# Approximate values from a learned model for possibly hypothetical materials

Task: estimate the ML-r2SCAN+U result for KRb3Cr4O8 (space group P-62m) (at 300 K).
Answer: Wigner coherence term as a percentage of total κL 4.8

Task: estimate the ML-r2SCAN+U+rVV10 result for Ni2PtF8 (space group C2/m) (at 300 K).
Answer: Wigner coherence term as a percentage of total κL 6.9